crystalline Mo3AlN4 on amorphous HfO2 by ML-DFT-r2SCAN (remark: a learned potential made the glass) → work of adhesion W_ad for rigid separation 2.44 J/m²